Surrogate-model predictions

Q: What does estimated r²SCAN+rVV10 give for Immm Nb3B4(101) on I4/mcm TiSb2(101)?
A: The interfacial work of separation is 2.86 J/m².